formula, functional, remark, hole barrier from the film into the substrate [eV]
monoclinic Bi2In4S9(001) on trigonal Ge2Sb2Te5(0001), ML-r2SCAN+rVV10 with HSE06 band edges, -, -1.23
"orthorhombic Sr3P4(010) on ZrO2(100) [P42/mnm], coincidence cell 2", ML-r2SCAN+rVV10 with HSE06 band edges, -, 3.76
cubic RbH(110) on tetragonal ZnF2(110), ML-r2SCAN+rVV10 with HSE06 band edges, -, 3.72
chalcopyrite AgGaTe2(110) on cubic LaAlO3(110), ML-r2SCAN+rVV10 with HSE06 band edges, -, 2.90
P63mc InN(11-20) on Cmc21 K2Se3(110), ML-r2SCAN+rVV10 with HSE06 band edges, -, -0.36
Pm-3m KMgF3(100) on P63/mmc BN(0001), ML-r2SCAN+rVV10 with HSE06 band edges, -, -2.37
chalcopyrite AgAlTe2(101) on trigonal CaCd2As2(0001), ML-r2SCAN+rVV10 with HSE06 band edges, -, -0.71
orthorhombic Cd2GeAs4(100) on tetragonal Sr4As2O(001), ML-r2SCAN+rVV10 with HSE06 band edges, -, 0.31
antifluorite Li2O(111) on trigonal SrMg2N2(10-11), ML-r2SCAN+rVV10 with HSE06 band edges, -, -2.22
rock-salt NaI(100) on orthorhombic As2SO6(001), ML-r2SCAN+rVV10 with HSE06 band edges, -, 2.08
trigonal MgBr2(0001) on fergusonite GdNbO4(010), ML-r2SCAN+rVV10 with HSE06 band edges, 4f levels left out, 0.26
cubic Lu2Ti2O7(100) on tetragonal SnO2(100), ML-r2SCAN+rVV10 with HSE06 band edges, -, 0.70
P213 ZrOS(110) on I-42d AgAlS2(110), ML-r2SCAN+rVV10 with HSE06 band edges, -, -0.73
scheelite CaWO4(001) on monoclinic ScTaO4(010), ML-r2SCAN+rVV10 with HSE06 band edges, -, -0.39
trigonal MgCl2(0001) on γ-Bi2MoO6(120), ML-r2SCAN+rVV10 with HSE06 band edges, -, -1.68
cubic SrF2(110) on tetragonal InGaP2(112) [zincblende (110)], ML-r2SCAN+rVV10 with HSE06 band edges, -, -5.32
orthorhombic BaCl2(001) on cuprite Cu2O(110), ML-r2SCAN+rVV10 with HSE06 band edges, -, -2.87
orthorhombic CaCl2(010) on zircon-type HfSiO4(100), ML-r2SCAN+rVV10 with HSE06 band edges, -, 1.08
I-42d AgInS2(103) on C2/m As2Te3(201), ML-r2SCAN+rVV10 with HSE06 band edges, -, -0.58
tetragonal ThOTe(001) on rhombohedral IrF3(0001), ML-r2SCAN+rVV10 with HSE06 band edges, -, 0.63
"trigonal BaMg2P2(10-11) on chalcopyrite AgAlTe2(103), coincidence cell 2", ML-r2SCAN+rVV10 with HSE06 band edges, -, 0.21
cubic ZnSe(110) on cubic HfO2(111), ML-r2SCAN+rVV10 with HSE06 band edges, -, 2.19
rhombohedral SrCN2(11-20) on tetragonal Li2CN2(101), ML-r2SCAN+rVV10 with HSE06 band edges, -, 0.26
InSe(0001) [P-6m2] on hexagonal CdS(10-10), ML-r2SCAN+rVV10 with HSE06 band edges, -, 0.57
rhombohedral TlErS2(0001) on tetragonal Cu2ZnGeSe4(001), ML-r2SCAN+rVV10 with HSE06 band edges, 4f levels left out, 0.36
"zinc-blende ZnTe(110) on anti-Ruddlesden-Popper Ca4P2O(110), coincidence cell 2", ML-r2SCAN+rVV10 with HSE06 band edges, -, -0.50
"P42/mnm GeO2(100) on Fd-3m ZnRh2O4(110), fit 2", ML-r2SCAN+rVV10 with HSE06 band edges, -, -2.15
orthorhombic Si2N2O(110) on orthorhombic Sr2In2O5(100), ML-r2SCAN+rVV10 with HSE06 band edges, -, -1.36
monoclinic HfSe3(10-1) on rhombohedral SbI3(0001), ML-r2SCAN+rVV10 with HSE06 band edges, -, 1.08
rhombohedral CdCl2(0001) on cubic CsPbCl3(100), ML-r2SCAN+rVV10 with HSE06 band edges, -, -4.09
"Fd-3m Gd2Ti2O7(110) on P42/ncm AuBr(001), fit 2", ML-r2SCAN+rVV10 with HSE06 band edges, 4f levels left out, -1.24
γ-Sr2GeSe4(010) on tetragonal CaO2(001), ML-r2SCAN+rVV10 with HSE06 band edges, -, 1.71